Formula; Theory; Remark; Formation energy [eV/atom]
amorphous Cr82Fe18 oxide; ML-r²SCAN+rVV10; a learned potential made the glass; -2.0